Predictions of a model fitted to DFT for real and hypothetical materials (not first-principles results).

Ca2Nb7GaNO7 (space group P63/mmc) was studied in ML-r²SCAN, where its imaginary part of the interband dielectric function at 1.25 eV equals 13.
Within ML-r2SCAN+rVV10, Gd3Y2Te15Se5 (space group R-3, no. 148) is found to have an E_coh of 3.8 eV per atom.
SrMgPt2Ni (space group I-4m2, no. 119) was studied in ML-r²SCAN, where its largest intraband plasma frequency equals 3.4 eV.
C20H17NO8Se2 (space group P1, no. 1) was studied in ML-r2SCAN+rVV10, where its mean atomic volume equals 10 Å³/atom.
Mn2UPuO8 (space group Cmmm) was studied in ML-r2SCAN+U, where its mean atomic volume equals 13 Å³/atom.
Within ML-r²SCAN, Sr2Lu6O11 (space group Pnnm, no. 58) is found to have an average longitudinal optical (LO) phonon energy of 61 meV.
Mg15In4Zn (space group P4/mmm, no. 123) was studied in ML-r²SCAN, where its imaginary part of the interband dielectric function at 0.5 eV equals 72.
Sc4PtCdO (space group Cmcm, no. 63) was studied in ML-r²SCAN, where its imaginary part of the interband dielectric function at 1.25 eV equals 26.
Within ML-r2SCAN and r2SCAN+rVV10, CaYAgSe2S (space group Cmcm, no. 63) is found to have a highest infrared-active longitudinal optical mode frequency of 285 cm^-1.
Sr12Au6Ir (space group P4_2/nnm, no. 134) was studied in ML-r²SCAN, where its real part of the dielectric function at 633 nm equals -8.
Within ML-r²SCAN, Sr2Sn3Ge (space group Pmm2) is found to have a product of resistivity and electron mean free path along the least favourable axis of 25 ×10⁻¹⁶ Ω m².
Within ML-r2SCAN+rVV10 shifted to the HSE06 gap, Ba8As3PBr4 (space group R-3m, no. 166) is found to have a refractive index for 589 nm light polarised parallel to the c-axis of 2.8.